Output of a DFT surrogate for possibly hypothetical materials (not simulated directly).

We ran ML-r2SCAN meta-GGA on amorphous Sn55Si21Ga18Al6 oxide (remark: a learned potential made the glass) and found that its static dielectric constant ε0 is 11.3.
We ran ML-r2SCAN meta-GGA on the (10-11) surface of PbInGe4N7 (P31c) and found that its surface formation energy is 1.52 J/m².
We ran ML-r2SCAN+U on Sr₃V₂Ni₄O₁₂ (P4mm, no. 99) and found that its estimated band gap Eg is 1.25 eV.
We ran ML-r2SCAN+rVV10 on amorphous Ge39Sb25Se36 (remark: a learned potential made the glass) and found that its formation energy relative to the pure elements is -0.03 eV/atom.
We ran ML-r2SCAN with hybrid band edges on a film of a-Sn₀.₆Mg₀.₄O₁.₃₇N₀.₁₅ on GaN (remark: a learned potential made the glass; this method failed a lab check) and found that its electron injection barrier is -0.72 eV.
We ran ML-r2SCAN meta-GGA on Na2TaNbSn2O10 (P-1) and found that its G-modulus is 62 GPa.
When the PbTi₀.₂₅Ge₀.₇₅O₃/SrTiO₃ interface (substrate: Ba₀.₅Sr₀.₅TiO₃(001)) is calculated with an ML model of a dielectric-dependent hybrid with spin–orbit coupling (remark: this method failed a lab check), the VBO (first layer relative to the second layer) is 0.62 eV.
When B₂₉.₉Li₁₆.₈O₅₃.₃ glass is calculated with ML-r2SCAN meta-GGA (remark: a learned potential made the glass), the static dielectric constant ε0 is 5.45.
We ran ML-r2SCAN meta-GGA on Cs₆Rb₄In₅Ir₅O₂₀ (P2₁, no. 4) and found that its mh is 15.3 m_0.
When the In₀.₂₅Al₀.₇₅N/In₀.₁₂₅Ga₀.₈₇₅N interface (substrate: Al₀.₁₈₇₅Ga₀.₈₁₂₅N(0001)) is calculated with ML-HSE06 with spin–orbit coupling (remark: this method failed a lab check), the VBO (first layer relative to the second layer) is -0.33 eV.
When AuGa2 on Ge(110) is calculated with ML-r2SCAN with HSE06 band edges (remark: this method failed a lab check), the n-type Schottky barrier is 0.69 eV.
We ran ML-r2SCAN meta-GGA on a neutral vacancy on the bismuth sublattice (V(Bi)) in Bi₃Ge (Pm3̄n, no. 223) (Bi-rich) and found that its ΔEf is 0.40 eV.
We ran ML-PBE0 on SrBrF5 (Cm) (remark: without LO-TO splitting) and found that its top zone-centre optical mode is 570 cm⁻¹.
When amorphous SiO2/HfO2 with an oxide layer of 50% Nb and 50% Lu is calculated with ML-r2SCAN meta-GGA (remark: a learned potential made the glass; this method failed a lab check; the HfO2 is largely crystalline), the threshold voltage shift is -0.064 V.
We ran ML-HSE06 hybrid DFT on Mn₃Cr₃SiS₈ (C2/m, no. 12) and found that its estimated band gap Eg is 0.89 eV.
When the (110) surface of ZnIn₂WN₄ (Pmn2₁, no. 31) is calculated with ML-r2SCAN+rVV10, the IP is 4.60 eV.
We ran ML-r2SCAN with HSE06 band edges on Ni₃Sn₄/AlGaSb₂(001) (remark: this method failed a lab check) and found that its n-type Schottky barrier is 0.49 eV.
We ran ML-HSE06+D3 on Zn₂CuS₃ (Cmc2₁, no. 36) and found that its estimated band gap Eg is 0.00 eV.
We ran ML-r2SCAN meta-GGA on Sr₁₀La₄Ga₉Sb₃N₅ (R3̄, no. 148) and found that its estimated band gap Eg is 0.00 eV.
We ran ML-r2SCAN+rVV10 on R-3m AgScO2(01-12) on P63/mmc Tb(10-10) (remark: this method failed a lab check) and found that its work of interfacial separation is 3.21 J/m².
When the (001) surface of Ba₃Al₂O₆ (I4/mmm, no. 139) is calculated with ML-r2SCAN meta-GGA, the surface formation energy is 0.43 J/m².
When Tl3SnBr7 (Cm) is calculated with ML-r2SCAN meta-GGA, the ε∞ is 4.50.
We ran ML-r2SCAN meta-GGA on the (013) surface of HfOMn (Imma, no. 74) and found that its E_vac − EF is 3.57 eV.
When NdOBr(001) with a ThN(100) overlayer is calculated with ML-r2SCAN+rVV10 with HSE06 band edges (remark: this method failed a lab check; 4f levels left out), the n-type Schottky barrier is 0.47 eV.
We ran ML-r2SCAN meta-GGA on Zr18Sc5Zn10Au3 (Immm) and found that its incompressibility is 103 GPa.
When TiPdIrO6 (C2/c) is calculated with ML-r2SCAN meta-GGA, the me* is 1.82 m_0.
When Sc₅RhCo₆ (Immm, no. 71) is calculated with ML-r2SCAN meta-GGA, the ωp is 3.48 eV.
When the hydrogen interstitial (Hᵢ) in MgTiO₃ (R3c, no. 161) is calculated with ML-r2SCAN with HSE06 band edges (remark: further charges may be stable), the (+/0) donor level above the valence band is 4.24 eV.
We ran ML-r2SCAN meta-GGA on Hf₄ZrCu (P4/mmm, no. 123) and found that its ωp is 3.73 eV.
When SrTiTeO6 (P312) is calculated with ML-PBE0, the total (electronic + ionic) dielectric constant is 12.6.
When PrPdSb₂ (P4/nmm, no. 129) is calculated with ML-r2SCAN+rVV10, the ωp is 3.98 eV.
We ran ML-HSE06 with spin–orbit coupling on the AlAs₀.₃₁₂₅P₀.₆₈₇₅/In₀.₅Ga₀.₅As interface (substrate: GaP(001)) (remark: this method failed a lab check) and found that its VBO (first layer relative to the second layer) is -1.19 eV.